Fe2O(NO3)4 (space group #15) / ML-QSGW / predicted energy band gap 6.7 eV